ML-r2SCAN and HSE06 predicts that Ba₂Sr₂YCrSi₂O₁₂ (space group P1̄, #2) has a static dielectric constant of 17.0.